Estimates, from a fitted model

Columns: ML-estimated lattice constant a [Å]; ML-estimated Debye temperature [kelvins]; ML-estimated thermal conductivity [W m⁻¹ K⁻¹]; ML-estimated enthalpy of formation from the elements [eV per atom]; ML-estimated shear modulus [GPa]
Li4SbH (space group No. 88), 5.58 390 1.90 -0.55 27
Fe4CBr6O (space group No. 160), 8.4 170 1.43 -0.68 10
RuCuHg6 (space group No. 204), 8.7 130 11.0 0.09 18
LuAuPt4 (space group F-43m), 6.9 240 16.2 -0.63 77
PdNa (space group Fm-3m), 4.27 240 139 -0.15 23
MnOSeY (space group No. 129), 3.96 290 3.20 -2.28 37
LuFe0.46Zn0.54O3 (space group No. 185), 6.5 400 3.52 -2.80 66
BaSn4P6O24 (space group R-3), 9.6 460 3.66 -2.46 45